Surrogate-model predictions

At the ML-predicted HSE06 level, a nearest-neighbor pair of a magnesium atom occupying a zinc site and chlorine at an oxygen site in B4 ZnO shows a binding energy (positive if they attract) (Cl_O(+1) + Mg_Zn(0) → Cl_O–Mg_Zn(+1)) of -0.11 eV.
According to estimated HSE06, substitutional W on the In sublattice beside As substituting for In in bixbyite In2O3 (Ia-3) has a binding energy (positive if they attract) (As_In(+2) + W_In(+3) → As_In–W_In(+5)) of -1.43 eV.